ML-r2SCAN+rVV10 with HSE06 band edges gives CuZn(110) on Sr-terminated SrSnO$_3$(010) (orthorhombic perovskite structure) a φ$_{Bn}$ of 0.6 eV.
ML-hybrid DFT (HSE06) predicts that orthorhombic Ce$_3$NaK$_4$S$_8$ in I2$_1$2$_1$2$_1$ has a predicted bandgap energy of 0.6 eV.
ML-DFT (r2SCAN) predicts that the (100) facet of monoclinic Y$_6$C$_2$S in P2$_1$/c has a surface energy γ of 1.0 J m⁻².
ML-DFT (r2SCAN) predicts that monoclinic In$_3$TlK$_2$O$_6$ in C2/m has a hole effective mass m$_p$* of 1.6 m_0.
ML-r2SCAN with HSE06 band edges gives a $\mathrm{v_{Si}}$ center in monoclinic BeSiAsP in Cc (remark: further charges may be stable) an ε(+/0) − E$_v$ of 0.6 eV.
ML-r2SCAN+D3 predicts that amorphous As25Si24Se51 (remark: a learned potential made the glass) has a predicted band gap excluding tail states of 2.0 eV.
ML-r2SCAN+rVV10 predicts that amorphous B63C21Si16 oxide (remark: a learned potential made the glass) has an elastic modulus of 30 GPa.
ML-DFT (r2SCAN) gives a LaPd$_5$ contact on InGaP$_2$(110) a specific interfacial energy of -0.4 J m⁻².
ML-HSE06+SOC predicts that Zn0.1875Cd0.125Mg0.6875S/Zn0.5625Cd0.4375S0.5625Te0.4375 on GaP0.25Sb0.75(110) (remark: this method failed a lab check) has a ΔE$_v$ (Zn$_{0.1875}$Cd$_{0.125}$Mg$_{0.6875}$S relative to Zn$_{0.5625}$Cd$_{0.4375}$S$_{0.5625}$Te$_{0.4375}$) of -1.3 eV.
ML-hybrid DFT (HSE06) predicts that a $\mathrm{Te_{i}}$ center in orthorhombic NbCu$_2$KTe$_4$ in Ama2 (remark: further charges may be stable) has an ε(0/-) − E$_v$ of 1.4 eV.
ML-DFT (r2SCAN) predicts that the (011) facet of orthorhombic CoZr$_6$Ge$_2$ in Pmma has a work function Φ of 3.7 eV.
ML-r2SCAN+rVV10 predicts that Ca(111) on Zr-ended SrZrO3(010) (orthorhombic perovskite structure) (remark: this method failed a lab check) has a work of separation W$_{sep}$ of 1.4 J m⁻².
ML-r2SCAN+rVV10 predicts that a Fm$\bar{3}$m PbSe(100)/P4$_2$/mnm IrO$_2$(100) junction (remark: this method failed a lab check) has a work of separation W$_{sep}$ of 1.3 J m⁻².
ML-r2SCAN+rVV10 with HSE06 band edges predicts that a $\mathrm{Bi_{i}}$ center in monoclinic BiBa$_2$F in P2$_1$/c (remark: further charges may be stable) has an ε(+/0) − E$_v$ of 0.5 eV.
ML-DFT (r2SCAN) predicts that monoclinic Zr$_3$Sc$_2$N$_4$ in C2/m has a G-modulus of 127 GPa.
ML-HSE06+SOC gives the CdSTe (Te content 75%)/CdTe interface, pseudomorphic on CdTe(001) (remark: this method failed a lab check) a ΔE$_v$ (CdS$_{0.25}$Te$_{0.75}$ relative to CdTe) of -0.1 eV.